Q: What does ML-DFT-r2SCAN give for the Zn–Zr antisite pair in CsCl-type ZrZn (charge: 0)?
A: The energy cost of swapping two nearby atoms is 2.4 eV.

Task: estimate the ML-DFT-r2SCAN result for the Lu–Ga antisite pair in tetragonal La2Lu6Ga (I4/mmm) (charge: 0).
Answer: energy cost of swapping two nearby atoms 1.4 eV

Q: What does ML-DFT-r2SCAN give for the Zn–Pt antisite pair in cubic ZnPt5 (F-43m) (charge: 0)?
A: The energy cost of swapping two nearby atoms is 0.5 eV.

Task: estimate the ML-DFT-r2SCAN result for the Bi–Sn antisite pair in cubic BiSn (Pm-3m) (charge: 0).
Answer: energy cost of swapping two nearby atoms 0.2 eV